Predictions of a model fitted to DFT for known or invented materials:

[ML-HSE06] Y3SiO7 in No. 38: predicted E_g = 2.34 eV